## Ca₄GeN₄ [P2₁/c, monoclinic], Sm-on-Ca substitution (Sm_Ca), growth conditions giving the lowest defect formation energy
ML-r2SCAN with HSE06 band edges results
remark: further charges may be stable
defect formation energy of the +1 charge state for EF at the valence band edge: -1.35 eV

## ZnInGaO₄ [R3m, rhombohedral], N-on-O substitution (N_O), growth conditions giving the lowest defect formation energy
ML-r2SCAN with HSE06 band edges results
remark: further charges may be stable
defect formation energy of the +1 charge state for EF at the valence band edge: 1.71 eV

## RuSbTe [P21/c], N on Te's site, in the growth that favours it most
ML-r2SCAN with HSE06 band edges results
remark: further charges may be stable
defect formation energy of the +1 charge state for EF at the valence band edge: 3.79 eV

## AlF₃ [P2/m, monoclinic], S-on-F substitution (S_F), growth conditions giving the lowest defect formation energy
ML-r2SCAN with HSE06 band edges results
remark: further charges may be stable
defect formation energy of the +1 charge state for EF at the valence band edge: -1.03 eV

## AgInP₂Se₆ [P3̄1c, trigonal], Br-on-Se substitution (Br_Se), growth conditions giving the lowest defect formation energy
ML-r2SCAN+rVV10 with HSE06 band edges results
remark: further charges may be stable
defect formation energy of the +1 charge state for EF at the valence band edge: 0.37 eV

## Rb2SnTeS2 [Imm2], Te on S's site, in the growth that favours it most
ML-r2SCAN+rVV10 with HSE06 band edges results
remark: further charges may be stable
defect formation energy of the +1 charge state for EF at the valence band edge: 0.03 eV

## BiLaS₃ [P2₁/m, monoclinic], S on the Bi site (S_Bi), growth conditions giving the lowest defect formation energy
ML-r2SCAN+rVV10 with HSE06 band edges results
remark: further charges may be stable
defect formation energy of the +1 charge state for EF at the valence band edge: 0.63 eV

## TlNbO4 [Pnc2], Cr on Nb's site, in the growth that favours it most
ML-r2SCAN with HSE06 band edges results
remark: further charges may be stable
defect formation energy of the +1 charge state for EF at the valence band edge: -1.03 eV

## beta-Li₃VO₄, N-on-O substitution (N_O), growth conditions giving the lowest defect formation energy
ML-r2SCAN with HSE06 band edges results
remark: further charges may be stable
defect formation energy of the +1 charge state for EF at the valence band edge: 1.19 eV

## CdS [Pnma, orthorhombic], Cd interstitial (Cdᵢ), growth conditions giving the lowest defect formation energy
ML-r2SCAN+rVV10 with HSE06 band edges results
remark: further charges may be stable
defect formation energy of the +1 charge state for EF at the valence band edge: 0.37 eV

## LaTaO4 [C2/c], interstitial H, in the growth that favours it most
ML-r2SCAN with HSE06 band edges results
remark: further charges may be stable
defect formation energy of the +1 charge state for EF at the valence band edge: -2.12 eV

## Sc₆SeO₁₂ [R3̄, rhombohedral], Br-on-O substitution (Br_O), growth conditions giving the lowest defect formation energy
ML-r2SCAN with HSE06 band edges results
remark: further charges may be stable
defect formation energy of the +1 charge state for EF at the valence band edge: 1.11 eV

## γ-TaON, W-on-Ta substitution (W_Ta), growth conditions giving the lowest defect formation energy
ML-r2SCAN with HSE06 band edges results
remark: further charges may be stable
defect formation energy of the +1 charge state for EF at the valence band edge: -1.49 eV

## CaTi2O5 [Pbam], interstitial H, in the growth that favours it most
ML-r2SCAN with HSE06 band edges results
remark: further charges may be stable
defect formation energy of the +1 charge state for EF at the valence band edge: -2.06 eV

## Cu₂HgGeTeS₃ [Cm, monoclinic], F-on-S substitution (F_S), growth conditions giving the lowest defect formation energy
ML-r2SCAN with HSE06 band edges results
remark: further charges may be stable
defect formation energy of the +1 charge state for EF at the valence band edge: 0.48 eV

## LaGeBO₅ stillwellite [P3₁, trigonal], F-on-O substitution (F_O), growth conditions giving the lowest defect formation energy
ML-r2SCAN with HSE06 band edges results
remark: further charges may be stable
defect formation energy of the +1 charge state for EF at the valence band edge: -2.13 eV

## MgSiTeO6 [P312], La on Mg's site, in the growth that favours it most
ML-r2SCAN with HSE06 band edges results
remark: further charges may be stable
defect formation energy of the +1 charge state for EF at the valence band edge: -1.17 eV

## CdAlAsSe [R3m, rhombohedral], Ga-on-Se substitution (Ga_Se), growth conditions giving the lowest defect formation energy
ML-r2SCAN+rVV10 with HSE06 band edges results
remark: further charges may be stable
defect formation energy of the +1 charge state for EF at the valence band edge: 1.44 eV

## SrZnO₂ [Pnma, orthorhombic], N-on-O substitution (N_O), growth conditions giving the lowest defect formation energy
ML-r2SCAN with HSE06 band edges results
remark: further charges may be stable
defect formation energy of the +1 charge state for EF at the valence band edge: 1.46 eV

## Cs₃Y(NbO₄)₂ [P2₁, monoclinic], H at an interstitial site (Hᵢ), growth conditions giving the lowest defect formation energy
ML-r2SCAN with HSE06 band edges results
remark: further charges may be stable
defect formation energy of the +1 charge state for EF at the valence band edge: -2.31 eV

## Ba₃Y₂Si₃SO₁₁ [C2/c, monoclinic], missing O atom (v_O), growth conditions giving the lowest defect formation energy
ML-r2SCAN with HSE06 band edges results
remark: further charges may be stable
defect formation energy of the +1 charge state for EF at the valence band edge: -1.02 eV

## AgCdGaTe3 [Cc], Te vacancy, in the growth that favours it most
ML-r2SCAN+rVV10 with HSE06 band edges results
remark: further charges may be stable
defect formation energy of the +1 charge state for EF at the valence band edge: 2.27 eV

## BaSr₂O₃ [P3̄m1, trigonal], F-on-O substitution (F_O), growth conditions giving the lowest defect formation energy
ML-r2SCAN with HSE06 band edges results
remark: further charges may be stable
defect formation energy of the +1 charge state for EF at the valence band edge: -3.28 eV

## MoO3 [P-1], interstitial O, in the growth that favours it most
ML-r2SCAN with HSE06 band edges results
remark: further charges may be stable
defect formation energy of the +1 charge state for EF at the valence band edge: 1.02 eV